# Approximate values from a learned model for possibly hypothetical materials

Within ML-r2SCAN, YAcO2Se (space group P4mm) is found to have an electron mass (in the ab plane) of 0.43 m_e.

Within ML-r²SCAN+U+rVV10, manganese zinc nickel fluoride (Mn2ZnNiF12) (space group P-31c) is found to have an electron mass (in the ab plane) of 4.1 m_e.

Within ML-r²SCAN+U, Ba3CaMn2O8 (space group P4mm) is found to have an electron mass (in the ab plane) of 0.43 m_e.

UOF4 (space group P63/m) was studied in ML-r²SCAN+rVV10, where its electron mass (in the ab plane) equals 47 m_e.

CsNbF6 (space group R-3m) was studied in ML-r2SCAN, where its electron mass (in the ab plane) equals 25.0 m_e.

Within ML-r2SCAN, rubidium potassium gadolinium fluoride (RbK2GdF6) (space group R3) is found to have an electron mass (in the ab plane) of 0.79 m_e.

Rb2GeBr2Cl4 (space group I4/mmm) was studied in ML-r²SCAN+rVV10, where its electron mass (in the ab plane) equals 0.46 m_e.

barium antimonide (Ba3Sb2) (space group R-3c) was studied in ML-r²SCAN+rVV10, where its electron mass (in the ab plane) equals 0.37 m_e.